ML-DD-r2SCANH with spin-orbit coupling predicts that Mg5TeSe4 [Ama2] has an estimated energy band gap of 3.79 eV.
ML-HSE06+SOC gives the interface of Zn0.1875Mg0.8125S0.5625Se0.4375 with SiGe (Ge content 50%) (substrate: Si0.25Ge0.75(110)) (remark: this method failed a lab check) a conduction band discontinuity ΔEc (positive if higher in the second layer) of -0.32 eV.
ML-HSE06+SOC gives the interface of In0.875Ga0.125As0.375P0.625 with In0.5Al0.5As0.375P0.625 (substrate: Ge(110)) (remark: this method failed a lab check) a conduction band discontinuity ΔEc (positive if higher in the second layer) of 0.38 eV.
ML-DFT-r2SCAN gives BaCu2P4 [P4/mmm] a bulk resistivity at room temperature of 39.2 uOhm cm.
ML-DFT-r2SCAN predicts that ZrNb2O5 [I-4m2] has a ΔHf of -2.93 eV per atom.
ML-DFT-r2SCAN predicts that the (120) TaZnIn surface [Amm2] has a WF of 4.32 eV.
ML-DFT-r2SCAN gives YCo4Ga8 [I4/mmm] an estimated energy band gap of 0.00 eV.
ML-r2SCAN+rVV10 with HSE06 band edges predicts that TaS2/monolayer SnS2 (remark: this method failed a lab check) has a barrier height ΦBn of 1.11 eV.